Machine-learning estimates, not calculations

Au (001)/Ni<sub>2</sub>Si (101) interface / ML-estimated r²SCAN+rVV10 (remark: this method has passed no lab check, and failed one on pairs that react) / work of separation W<sub>sep</sub> 3 J/m^2
tetragonal Sn (101) on orthorhombic Ca<sub>2</sub>Sn (100) / ML-estimated r²SCAN+rVV10 (remark: this method failed a lab check: work of separation) / work of separation W<sub>sep</sub> 1.3 J/m^2
rhombohedral KLaTe<sub>2</sub> (11-20) on tetragonal BiOBr (001) / ML-estimated r²SCAN+rVV10 / work of separation W<sub>sep</sub> 0.3 J/m^2
bcc Na (100) on rhombohedral Ba<sub>3</sub>As<sub>2</sub>O<sub>8</sub> (0001) / ML-estimated r²SCAN+rVV10 (remark: this method failed a lab check: work of separation) / work of separation W<sub>sep</sub> 0.5 J/m^2
tetragonal BaWO<sub>4</sub> (112) on rhombohedral Al<sub>2</sub>O<sub>3</sub> (01-12) / ML-estimated r²SCAN+rVV10 / work of separation W<sub>sep</sub> 1.2 J/m^2
hexagonal PtSn (10-11) on hexagonal AlB<sub>2</sub> (10-12) / ML-estimated r²SCAN+rVV10 / work of separation W<sub>sep</sub> 2.8 J/m^2
cubic HoTl (100) on cubic SrS (100) / ML-estimated r²SCAN+rVV10 (remark: this method failed a lab check: work of separation) / work of separation W<sub>sep</sub> 1.1 J/m^2
tetragonal YSi<sub>2</sub> (001) on orthorhombic CaAg (111) / ML-estimated r²SCAN+rVV10 / work of separation W<sub>sep</sub> 1.8 J/m^2
orthorhombic CaTi<sub>2</sub>O<sub>4</sub> (001) on CaCu5-type ThIr<sub>5</sub> (11-21) / ML-estimated r²SCAN+rVV10 / work of separation W<sub>sep</sub> 2.7 J/m^2
δ-ZnCl<sub>2</sub> (010) on half-Heusler YPtSb (110) / ML-estimated r²SCAN+rVV10 / work of separation W<sub>sep</sub> 1.2 J/m^2
orthorhombic SrNb<sub>6</sub>O<sub>16</sub> (010) on tetragonal Tb<sub>2</sub>O<sub>2</sub>Te (102) / ML-estimated r²SCAN+rVV10 / work of separation W<sub>sep</sub> 1.7 J/m^2
rock-salt LaBi (100) on L12 HfIr<sub>3</sub> (111) / ML-estimated r²SCAN+rVV10 / work of separation W<sub>sep</sub> 2.6 J/m^2
hexagonal Ru<sub>7</sub>B<sub>3</sub> (10-10) on cubic Fe (100) / ML-estimated r²SCAN+rVV10 / work of separation W<sub>sep</sub> 4.6 J/m^2
cubic BeSe (110) on cubic CdTe (110) / ML-estimated r²SCAN+rVV10 / work of separation W<sub>sep</sub> 0.2 J/m^2
hexagonal Ti<sub>2</sub>GaC (0001) on δ-NbN (100) / ML-estimated r²SCAN+rVV10 / work of separation W<sub>sep</sub> 3.7 J/m^2
fcc Au (111) on cubic RbI (110) / ML-estimated r²SCAN+rVV10 (remark: this method failed a lab check: work of separation) / work of separation W<sub>sep</sub> 0.5 J/m^2